Estimated by a model fitted to DFT

With ML-r2SCAN+rVV10, we obtain for the rhombohedral KDyS₂(10-14)/tetragonal BaTiO₃(210) interface a work of separation (WoS) of 1.4 J m-2.